{"compound": "Nb2Pd3S8", "space_group": "Pbam", "method": "ML-r2SCAN", "electronic permittivity": 12.0}
{"compound": "Rb2ThSi3O9", "space_group": "P63/m", "method": "ML-r2SCAN", "electronic permittivity": 2.66}